Estimates for ideal, clean interfaces

estimated r2SCAN+rVV10 gives tetragonal AgGaS$_{2}$ (101) on top of cubic NbRuSb (110) a work per unit area to separate the interface into two free surfaces of 1.7 J/m2.
estimated r2SCAN+rVV10 gives cubic TiC (100) on top of bcc Cr (110) a work per unit area to separate the interface into two free surfaces of 3.5 J/m2.
estimated r2SCAN+rVV10 predicts that Pt$_{3}$Sn (111)/C-ended antiperovskite-structured Ti$_{3}$AlC (001) (remark: this method has passed no lab check, and failed one on pairs that react) has a reversible work per unit area to separate the interface into two free surfaces of 3.5 J/m2.
estimated r2SCAN+rVV10 gives hexagonal Ru (0001) on top of C15 ZrW$_{2}$ (110) a work per unit area to separate the interface into two free surfaces of 5.3 J/m2.
estimated r2SCAN+rVV10 predicts that Zr (0001)/N-ended antiperovskite-structured Ti$_{3}$AlN (111) (remark: this method has passed no lab check, and failed one on pairs that react) has a reversible work per unit area to separate the interface into two free surfaces of 4.1 J/m2.
estimated r2SCAN+rVV10 gives hexagonal Ti$_{2}$GaC (0001) on top of cubic CoSi (111) a work per unit area to separate the interface into two free surfaces of 5 J/m2.
estimated r2SCAN+rVV10 predicts that hexagonal Sr (10$\bar{1}$0) on top of monoclinic Nb$_{6}$C$_{5}$ (110) has a work per unit area to separate the interface into two free surfaces of 2.2 J/m2.
estimated r2SCAN+rVV10 gives cubic LaNi$_{2}$ (100) on top of ferroelectric orthorhombic HfO$_{2}$ (110) (remark: this method failed a lab check: work of separation) a work per unit area to separate the interface into two free surfaces of 2 J/m2.
estimated r2SCAN+rVV10 gives rock-salt NdSb (100) on top of cubic SrMg (110) a work per unit area to separate the interface into two free surfaces of 0.9 J/m2.
estimated r2SCAN+rVV10 gives Pnma LaRhO3(001) on P-4m2 Si3Ge(112) [diamond structure (110)] a work per unit area to separate the interface into two free surfaces of 3.4 J/m2.
estimated r2SCAN+rVV10 predicts that P-31m Ta2N(0001) on P63/mmc Hf2S(0001) has a work per unit area to separate the interface into two free surfaces of 5 J/m2.
estimated r2SCAN+rVV10 gives tetragonal CuGaTe$_{2}$ (110) on top of orthorhombic Sc$_{2}$Te$_{3}$ (001) a work per unit area to separate the interface into two free surfaces of 0.9 J/m2.
estimated r2SCAN+rVV10 predicts that α-Pt$_{2}$Si (112) on top of orthorhombic Cr$_{3}$C$_{2}$ (101) has a work per unit area to separate the interface into two free surfaces of 3.5 J/m2.
estimated r2SCAN+rVV10 predicts that spinel ZnAl$_{2}$S$_{4}$ (100) on top of triclinic HfZrO$_{4}$ (001) [baddeleyite (001)] has a work per unit area to separate the interface into two free surfaces of 1.5 J/m2.
estimated r2SCAN+rVV10 gives α-Pa (110) on top of orthorhombic PtGe$_{2}$ (110) a work per unit area to separate the interface into two free surfaces of 3 J/m2.
estimated r2SCAN+rVV10 predicts that γ′-Cu$_{3}$Al (100) on top of tetragonal TeO$_{2}$ (110) (remark: this method failed a lab check: work of separation) has a work per unit area to separate the interface into two free surfaces of 0.8 J/m2.